# Predictions of a model fitted to DFT for possibly hypothetical materials (not first-principles results)

* (11-20) BBeS7Y3 surface (space group P6_3, No. 173): ML-r2SCAN+rVV10 ionization potential (IP) 4.87 eV
* LiRuF6 (space group R-3), O on F's site: ML-r2SCAN with HSE06 band edges (remark: further charges may be stable) trap level Et − Ev (0/1-) 3.31 eV